Properties predicted by machine learning:

Q: What does ML-r2SCAN with HSE06's shift give for non-crystalline Si-doped Y2O3 (13 cation % Si) (remark: a learned potential made the glass; this method failed a lab check)?
A: The estimated Tauc-plot optical bandgap is 5.4 eV.

Q: What does ML-r2SCAN with HSE06's shift give for non-crystalline Si26.9Al10O51.8N11.4 (remark: a learned potential made the glass; this method failed a lab check)?
A: The estimated Tauc-plot optical bandgap is 5.9 eV.

Task: estimate the ML-r2SCAN with HSE06's shift result for non-crystalline Ge-Lu-O (cation ratio Ge:Lu = 74:26) (remark: a learned potential made the glass; this method failed a lab check).
Answer: estimated Tauc-plot optical bandgap 4.4 eV

Task: estimate the ML-r2SCAN with HSE06's shift result for non-crystalline phosphorus-tellurium-selenium (24 at.% P, 19 at.% Te and 57 at.% Se) (remark: a learned potential made the glass; this method failed a lab check).
Answer: estimated Tauc-plot optical bandgap 1.2 eV

Task: estimate the ML-r2SCAN with HSE06's shift result for amorphous Hf65Zr15Lu14La6 oxide (remark: a learned potential made the glass; this method failed a lab check).
Answer: estimated Tauc-plot optical bandgap 5.4 eV

Task: estimate the ML-r2SCAN with HSE06's shift result for amorphous Si8Sb9Te76Se7 (remark: a learned potential made the glass; this method failed a lab check).
Answer: estimated Tauc-plot optical bandgap 0.7 eV

Task: estimate the ML-r2SCAN with HSE06's shift result for non-crystalline Ti32.5Hf3.2O50.2N14.1 (remark: a learned potential made the glass; this method failed a lab check).
Answer: estimated Tauc-plot optical bandgap 3.3 eV

Q: What does ML-r2SCAN with HSE06's shift give for non-crystalline Zr-W-Te-Hf-O (cation ratio Zr:W:Te:Hf = 52:36:6:6) (remark: a learned potential made the glass; this method failed a lab check)?
A: The estimated Tauc-plot optical bandgap is 4.1 eV.

Task: estimate the ML-r2SCAN with HSE06's shift result for non-crystalline Te-doped Al2O3 (16 cation % Te) (remark: a learned potential made the glass; this method failed a lab check).
Answer: estimated Tauc-plot optical bandgap 4.4 eV

Q: What does ML-r2SCAN with HSE06's shift give for non-crystalline germanium-antimony-tellurium-selenium (8 at.% Ge, 17 at.% Sb, 66 at.% Te and 9 at.% Se) (remark: a learned potential made the glass; this method failed a lab check)?
A: The estimated Tauc-plot optical bandgap is 0.6 eV.

Task: estimate the ML-r2SCAN with HSE06's shift result for non-crystalline Ti-Ge-Ta-La-O (cation ratio Ti:Ge:Ta:La = 53:27:12:8) (remark: a learned potential made the glass; this method failed a lab check).
Answer: estimated Tauc-plot optical bandgap 4.3 eV

Q: What does ML-r2SCAN with HSE06's shift give for non-crystalline Pb-Bi-Ba-O (cation ratio Pb:Bi:Ba = 67:23:10) (remark: a learned potential made the glass; this method failed a lab check)?
A: The estimated Tauc-plot optical bandgap is 2.6 eV.

Task: estimate the ML-r2SCAN with HSE06's shift result for amorphous Si50Al25Y25 oxynitride with 18% N (remark: a learned potential made the glass; this method failed a lab check).
Answer: estimated Tauc-plot optical bandgap 5.3 eV

Q: What does ML-r2SCAN with HSE06's shift give for non-crystalline In-Te-Mg-W-O (cation ratio In:Te:Mg:W = 49:34:10:7) (remark: a learned potential made the glass; this method failed a lab check)?
A: The estimated Tauc-plot optical bandgap is 3.5 eV.

Q: What does ML-r2SCAN with HSE06's shift give for amorphous Ti61B36C3 oxide (remark: a learned potential made the glass; this method failed a lab check)?
A: The estimated Tauc-plot optical bandgap is 4.1 eV.

Task: estimate the ML-r2SCAN with HSE06's shift result for amorphous Si25Ge19Sb12Se44 (remark: a learned potential made the glass; this method failed a lab check).
Answer: estimated Tauc-plot optical bandgap 1.1 eV

Q: What does ML-r2SCAN with HSE06's shift give for non-crystalline Zr22.7Bi18.6O29.3N29.3 (remark: a learned potential made the glass; this method failed a lab check)?
A: The estimated Tauc-plot optical bandgap is 2.5 eV.

Q: What does ML-r2SCAN with HSE06's shift give for non-crystalline iron-tellurium (94 at.% Fe and 6 at.% Te) (remark: a learned potential made the glass; this method failed a lab check)?
A: The estimated Tauc-plot optical bandgap is 3.0 eV.

Q: What does ML-r2SCAN with HSE06's shift give for amorphous Y33Sb10Se57 (remark: a learned potential made the glass; this method failed a lab check)?
A: The estimated Tauc-plot optical bandgap is 2.0 eV.

Q: What does ML-r2SCAN with HSE06's shift give for non-crystalline Al-Mg-Si-O (cation ratio Al:Mg:Si = 53:37:10) (remark: a learned potential made the glass; this method failed a lab check)?
A: The estimated Tauc-plot optical bandgap is 5.2 eV.

Task: estimate the ML-r2SCAN with HSE06's shift result for non-crystalline Ge-Ti-Nb-O (cation ratio Ge:Ti:Nb = 38:37:25) (remark: a learned potential made the glass; this method failed a lab check).
Answer: estimated Tauc-plot optical bandgap 4.4 eV

Task: estimate the ML-r2SCAN with HSE06's shift result for non-crystalline germanium-tellurium-selenium (42 at.% Ge, 14 at.% Te and 44 at.% Se) (remark: a learned potential made the glass; this method failed a lab check).
Answer: estimated Tauc-plot optical bandgap 0.9 eV

Q: What does ML-r2SCAN with HSE06's shift give for non-crystalline magnesium-antimony-tellurium-selenium (14 at.% Mg, 30 at.% Sb, 16 at.% Te and 40 at.% Se) (remark: a learned potential made the glass; this method failed a lab check)?
A: The estimated Tauc-plot optical bandgap is 1.3 eV.

Q: What does ML-r2SCAN with HSE06's shift give for non-crystalline Ta28.8B3.2O50.3N17.7 (remark: a learned potential made the glass; this method failed a lab check)?
A: The estimated Tauc-plot optical bandgap is 3.6 eV.

Q: What does ML-r2SCAN with HSE06's shift give for amorphous Si94Al6 oxynitride with 61% N (remark: a learned potential made the glass; this method failed a lab check)?
A: The estimated Tauc-plot optical bandgap is 5.0 eV.

Q: What does ML-r2SCAN with HSE06's shift give for amorphous Rh57Ba19B18Zr6 oxide (remark: a learned potential made the glass; this method failed a lab check)?
A: The estimated Tauc-plot optical bandgap is 3.6 eV.

Task: estimate the ML-r2SCAN with HSE06's shift result for non-crystalline aluminum-antimony-selenium (21 at.% Al, 55 at.% Sb and 24 at.% Se) (remark: a learned potential made the glass; this method failed a lab check).
Answer: estimated Tauc-plot optical bandgap 0.6 eV

Task: estimate the ML-r2SCAN with HSE06's shift result for non-crystalline germanium-antimony-selenium (16 at.% Ge, 27 at.% Sb and 57 at.% Se) (remark: a learned potential made the glass; this method failed a lab check).
Answer: estimated Tauc-plot optical bandgap 1.2 eV

Q: What does ML-r2SCAN with HSE06's shift give for non-crystalline Mg-Hf-Zr-O (cation ratio Mg:Hf:Zr = 46:27:27) (remark: a learned potential made the glass; this method failed a lab check)?
A: The estimated Tauc-plot optical bandgap is 5.4 eV.

Q: What does ML-r2SCAN with HSE06's shift give for non-crystalline arsenic-tellurium-sulfur (13 at.% As, 77 at.% Te and 10 at.% S) (remark: a learned potential made the glass; this method failed a lab check)?
A: The estimated Tauc-plot optical bandgap is 0.6 eV.

Task: estimate the ML-r2SCAN with HSE06's shift result for non-crystalline Mg-Si-Ta-O (cation ratio Mg:Si:Ta = 48:43:9) (remark: a learned potential made the glass; this method failed a lab check).
Answer: estimated Tauc-plot optical bandgap 5.7 eV

Q: What does ML-r2SCAN with HSE06's shift give for non-crystalline arsenic-tellurium-selenium (16 at.% As, 70 at.% Te and 14 at.% Se) (remark: a learned potential made the glass; this method failed a lab check)?
A: The estimated Tauc-plot optical bandgap is 0.6 eV.